Estimates, from a fitted model

# ML-estimated Debye temperature [K]; ML-estimated energy of formation [eV/atom]
Ag3Zn3In5HgSe13, 190 -0.56
La3Cd13Co4, 220 -0.16
ErZnPd, 220 -0.76
Re2Si3Cl3, 270 -0.67
LuSb2Os3, 250 -0.23
MgIrTeO6 (P-31c, #163), 430 -1.5
La0.2Pr0.8Fe1.8Sb2, 260 -0.55
Sm2TlMg, 190 -0.38
Pr0.9506Nd0.0294Sb0.81Te1.21, 220 -1.4
Gd4MgOs, 190 -0.21
CoNi3N, 340 -0.02
Rb2H6Pd (Fm-3m, #225), 190 -0.26
LaCl, 230 -1.9
Ca2Ti2Bi2OF2, 240 -2.3
HoRhC2, 400 -0.47
Sr2Sn4Hg2Pd, 180 -0.57